Approximate values from a learned model for materials that may not exist:

Compound, Symmetry, Case, Method, Remark, Result
zinc diphosphide, P2_1/c, C_P, "an ML model of the study of a defect (r²SCAN, against HSE06's band edges)", further charges may be stable, "formation energy of the defect with the Fermi level at mid-gap, under growth conditions that favour it 1.82 eV"
Sr3InRhO6 (strontium indium rhodium oxide), R-3c, "Yb_Sr, defect formation energy minimized over growth conditions", ML-r²SCAN with HSE06 band edges, further charges may be stable, formation energy with the Fermi level at midgap 0.80 eV
Be2TeS, I-42d, "Si_Be, defect formation energy minimized over growth conditions", ML-r²SCAN with HSE06 band edges, further charges may be stable, formation energy with the Fermi level at midgap 1.93 eV
Sr5P8 (strontium phosphide), C2/m, "O_P, defect formation energy minimized over growth conditions", ML-r²SCAN+rVV10 with HSE06 band edges, further charges may be stable, formation energy with the Fermi level at midgap 1.44 eV
Ba6Sr3Ga4P10 (barium strontium gallium phosphide), P4_12_12, "H_i, defect formation energy minimized over growth conditions", ML-r²SCAN+rVV10 with HSE06 band edges, further charges may be stable, formation energy with the Fermi level at midgap 0.83 eV
In4As3P, P-43m, "C_P, defect formation energy minimized over growth conditions", ML-r²SCAN+rVV10 with HSE06 band edges, further charges may be stable, formation energy with the Fermi level at midgap 2.64 eV
PdGeS3, C2/m, "Fe_S, defect formation energy minimized over growth conditions", ML-r²SCAN+rVV10 with HSE06 band edges, further charges may be stable, formation energy with the Fermi level at midgap 2.55 eV
Ba2LaAg5S6, C2/m, "Sm on La's site, in the growth that favours it most", ML-r²SCAN with HSE06 band edges, further charges may be stable, formation energy with the Fermi level at midgap 0.05 eV